Within ML-r²SCAN+rVV10, RbPbAt3 [R3c] is found to have a m$_e$* of 0.3 m_0.